A fitted model's guesses for materials that may not exist (not calculations).

MgPd7As2Te2 [I4/mmm] by ML-r2SCAN meta-GGA -> sunlight absorbed by an opaque piece 32.3 %
tetragonal Sr₂YAu₂ [P4/mbm, #127] by ML-r2SCAN meta-GGA -> sunlight absorbed by an opaque piece 38.0 %
orthorhombic Mg₆Al₉Fe₅Ru₁₀ [Cmmm, #65] by ML-r2SCAN meta-GGA -> sunlight absorbed by an opaque piece 43.8 %
orthorhombic Ca₂AuGaGe₂ [Amm2, #38] by ML-r2SCAN meta-GGA -> sunlight absorbed by an opaque piece 48.5 %
La3CdIrPt [Pnma] by ML-r2SCAN meta-GGA -> sunlight absorbed by an opaque piece 43.7 %
orthorhombic ScGaFe₉CoGe₃ [Cmme, #67] by ML-r2SCAN meta-GGA -> sunlight absorbed by an opaque piece 40.1 %
orthorhombic CaSrAs₃ [Cmmm, #65] by ML-r²SCAN+rVV10 -> sunlight absorbed by an opaque piece 56.1 %
hexagonal BaGdTe₂ [P6₃/mmc, #194] by ML-r²SCAN+rVV10 -> sunlight absorbed by an opaque piece 69.3 %
orthorhombic Ca₄AsTe₃ [Cmmm, #65] by ML-r²SCAN+rVV10 -> sunlight absorbed by an opaque piece 76.5 %
hexagonal ScRh₃Re₄ [P6₃/m, #176] by ML-r2SCAN meta-GGA -> sunlight absorbed by an opaque piece 35.7 %
trigonal ThInCu₂Ga₂ [P3̄m1, #164] by ML-r2SCAN meta-GGA -> sunlight absorbed by an opaque piece 37.6 %
monoclinic LaMg₃USi₂ [C2/m, #12] by ML-r2SCAN meta-GGA -> sunlight absorbed by an opaque piece 46.8 %